compound  space group  functional  ΔE to next CB [eV]
KNa2Se3H3  #11  ML-DFT-r2SCAN  0.66